Output of a DFT surrogate for materials that may not exist (not first-principles results):

Ba3As2O8(01-12) [R-3m] covered by P(010) [Cmce] by ML-r2SCAN+rVV10 (remark: this method failed a lab check) → interfacial work of separation 0.35 J/m2
Si(100) [Fd-3m] covered by Ru5Si3(010) [Pbam] by ML-r2SCAN+rVV10 (remark: this method failed a lab check) → interfacial work of separation 3.75 J/m2
Cu3PSe4(110) [Pmn2_1] covered by HfTe3(001) [P2_1/m] by ML-r2SCAN+rVV10 (remark: this method failed a lab check) → interfacial work of separation 0.30 J/m2
LaBi(100) [Fm-3m] covered by Zn2SnO4(001) [Imma] [spinel (100)] by ML-r2SCAN+rVV10 (remark: this method failed a lab check) → interfacial work of separation 1.50 J/m2
BaMg2Sb2(0001) [P-3m1] covered by W(111) [Im-3m] by ML-r2SCAN+rVV10 (remark: this method failed a lab check) → interfacial work of separation 2.50 J/m2
Li3P(10-11) [P6_3/mmc] covered by RuO2(100) [P4_2/mnm] by ML-r2SCAN+rVV10 (remark: this method failed a lab check) → interfacial work of separation 1.95 J/m2
MgSiAs2(110) [I-42d] covered by La(0001) [P6_3/mmc] by ML-r2SCAN+rVV10 (remark: this method failed a lab check) → interfacial work of separation 2.21 J/m2
Ta2Te3(20-1) [C2/m] covered by Ru(10-10) [P6_3/mmc] by ML-r2SCAN+rVV10 (remark: this method failed a lab check) → interfacial work of separation 1.75 J/m2
BeSiN2(010) [Pna2_1] covered by Co(110) [Fm-3m] by ML-r2SCAN+rVV10 (remark: this method failed a lab check) → interfacial work of separation 2.41 J/m2
AlSb(110) [F-43m] covered by BaGeO3(001) [P2_12_12_1] by ML-r2SCAN+rVV10 (remark: this method failed a lab check) → interfacial work of separation 0.66 J/m2
R-3c IrF3(01-12) on Fd-3m ScNi2(100) by ML-r2SCAN+rVV10 (remark: this method failed a lab check) → interfacial work of separation 3.83 J/m2
InGaP2(100) [P-4m2] [zincblende (110)] covered by Ta(111) [Im-3m] by ML-r2SCAN+rVV10 (remark: this method failed a lab check) → interfacial work of separation 3.28 J/m2
Bi2Ru2O7(111) [Fd-3m] covered by NiSi2(111) [Fm-3m] by ML-r2SCAN+rVV10 (remark: this method failed a lab check) → interfacial work of separation 2.64 J/m2
Fm-3m LiCl(100) on Fm-3m CrN(100) by ML-r2SCAN+rVV10 (remark: this method failed a lab check) → interfacial work of separation 0.67 J/m2
KI(110) [Fm-3m] covered by MoS2(0001) [P6_3/mmc] by ML-r2SCAN+rVV10 (remark: this method failed a lab check) → interfacial work of separation 0.20 J/m2
Pnnm In4Se3(010) on I41md NbAs(001) by ML-r2SCAN+rVV10 (remark: this method failed a lab check) → interfacial work of separation 2.26 J/m2
AlAs(110) [F-43m] covered by LaCu2(10-11) [P6/mmm], coincidence cell 2 by ML-r2SCAN+rVV10 (remark: this method failed a lab check) → interfacial work of separation 1.72 J/m2
Bi2Al4O9(100) [Pbam] covered by KAs(001) [P2_12_12_1] by ML-r2SCAN+rVV10 (remark: this method failed a lab check) → interfacial work of separation 0.81 J/m2
Im-3m Nb(100) on Fd-3m YIr2(100), fit 2 by ML-r2SCAN+rVV10 (remark: this method failed a lab check) → interfacial work of separation 4.69 J/m2
Li2AgSb(100) [F-43m] covered by CuCrO2(1-102) [R-3m] by ML-r2SCAN+rVV10 (remark: this method failed a lab check) → interfacial work of separation 1.13 J/m2
GaP(100) [F-43m] covered by TiSi(210) [Pnma] by ML-r2SCAN+rVV10 (remark: this method failed a lab check) → interfacial work of separation 1.81 J/m2
R-3m KYS2(0001) on Pnma Sr2Ge(001) by ML-r2SCAN+rVV10 (remark: this method failed a lab check) → interfacial work of separation 0.64 J/m2
R-3c CaCO3(21-34) on Pnma LaYO3(100) by ML-r2SCAN+rVV10 (remark: this method failed a lab check) → interfacial work of separation 1.35 J/m2
YSi2(001) [I4_1/amd] covered by Li(110) [Im-3m] by ML-r2SCAN+rVV10 (remark: this method failed a lab check) → interfacial work of separation 1.82 J/m2
SnTe(111) [Fm-3m] covered by Rb2PtC2(10-10) [P-3m1] by ML-r2SCAN+rVV10 (remark: this method failed a lab check) → interfacial work of separation 0.51 J/m2
MgNb2O6(100) [Pbcn] covered by Li(110) [Im-3m] by ML-r2SCAN+rVV10 (remark: this method failed a lab check) → interfacial work of separation 2.30 J/m2
RbHoSe2(10-14) [R-3m] covered by ZrC(100) [Fm-3m] by ML-r2SCAN+rVV10 (remark: this method failed a lab check) → interfacial work of separation 0.71 J/m2
BaTiO3(010) [Amm2] covered by RuGe(110) [P2_13] by ML-r2SCAN+rVV10 (remark: this method failed a lab check) → interfacial work of separation 1.20 J/m2
ScAlN2(100) [Pmc2_1] [wurtzite (11-20)] covered by MnPd(110) [P4/mmm] by ML-r2SCAN+rVV10 (remark: this method failed a lab check) → interfacial work of separation 2.08 J/m2
InGa3N4(010) [Cm] [wurtzite (11-20)] covered by Si(100) [Fd-3m] by ML-r2SCAN+rVV10 (remark: this method failed a lab check) → interfacial work of separation 2.46 J/m2
Al5C3N(0001) [P6_3/mmc] covered by AgCl(100) [Fm-3m] by ML-r2SCAN+rVV10 (remark: this method failed a lab check) → interfacial work of separation 0.79 J/m2
Cu2CdGaSe4(010) [Pmn2_1] covered by Yb3Si5(10-10) [P-62m] by ML-r2SCAN+rVV10 (remark: this method failed a lab check) → interfacial work of separation 1.67 J/m2